1. rhombohedral Rh2Pd7Ir7BiAl16 (R3m): ML-DFT (r2SCAN) resistivity at 300 K 18.8 μΩ cm
2. Ba(110) in contact with Al-terminated γ-LiAlO2-type LiAlO$_{2}$(101): ML-r2SCAN+rVV10 with HSE06 band edges electron barrier 1.80 eV